Sc4Al5Pt2 in P2/m was studied in ML-DFT (r2SCAN), where its absorption cross section per particle volume (C_abs/V) for a small sphere immersed in water, 700 to 1350 nm equals 4.9 μm²/μm³.
Mg3Mn2InNi11 in P-3m1, no. 164 was studied in ML-DFT (r2SCAN), where its rms Fermi velocity ⟨v_F²⟩^(1/2) equals 3.2 ×10⁵ m/s.
Within ML-DFT (r2SCAN), Ba3Mg2Pt3In in Amm2 is found to have an imaginary part of the dielectric constant due to interband transitions at 3 eV of 10.
C4H7AgN2O3 in C222_1, no. 20 was studied in ML-r2SCAN+rVV10, where its energy separation between the two lowest conduction bands equals 0.0 eV.